A fitted model's guesses for known or invented materials.

an ML model of a dielectric-dependent hybrid + SOC run on NaTaxSb1−xO3 (x = 0.5)–BaxCa1−xTiO3 (x = 0.5) heterointerface on a (001) SrHf0.25Ti0.75O3 substrate (remark: this method failed a lab check) finished: valence band offset (first layer relative to the second layer) = -0.8 eV